Machine-learning estimates for known or invented materials (not first-principles results).

According to ML-DFT (r2SCAN), La₃MnB₇ (Cmcm) has a single-crystal elastic constant C33 of 265 GPa. According to ML-DFT (r2SCAN), Ba₂Zn₄GaIn₃ (P4̄m2) has a single-crystal elastic constant C33 of 72 GPa. According to ML-DFT (r2SCAN), Sc₅FeIn₆ (Immm) has a single-crystal elastic constant C33 of 124 GPa. According to ML-DFT (r2SCAN), MgCoNi (P3̄m1) has a single-crystal elastic constant C33 of 234 GPa. At the ML-DFT (r2SCAN) level, Si6AsBr3O2 (C2/m) shows a single-crystal elastic constant C33 of 37 GPa. At the ML-DFT (r2SCAN) level, Eu5Pb3 (I4/mcm) shows a single-crystal elastic constant C33 of 51 GPa. At the ML-r2SCAN+rVV10 level, Pb4Sn11VTe16 (Cm) shows a single-crystal elastic constant C33 of 62 GPa. According to ML-DFT (r2SCAN), BeZnSeTe (P3m1) has a single-crystal elastic constant C33 of 133 GPa. At the ML-DFT (r2SCAN) level, GdAsS (Pnma) shows a single-crystal elastic constant C33 of 154 GPa. According to ML-DFT (r2SCAN), La₁₃Ni₂C₄N₅ (P222₁) has a single-crystal elastic constant C33 of 127 GPa. According to ML-DFT (r2SCAN), Hf₂₃In₆Ga₂Sb₃N₃ (P31m) has a single-crystal elastic constant C33 of 228 GPa. At the ML-r2SCAN+rVV10 level, Ba2ScGaS5 (Cmc21) shows a single-crystal elastic constant C33 of 70 GPa. At the ML-DFT (r2SCAN) level, SmY2Mg3Ga3S12 (P3) shows a single-crystal elastic constant C33 of 106 GPa. According to ML-DFT (r2SCAN), Zn₃Mn (C2/m) has a single-crystal elastic constant C33 of 145 GPa. According to ML-DFT (r2SCAN), Sr(OH)2 (C2/c) has a single-crystal elastic constant C33 of 83 GPa. At the ML-DFT (r2SCAN) level, Co₄Zn₃Sn (R3̄m) shows a single-crystal elastic constant C33 of 274 GPa.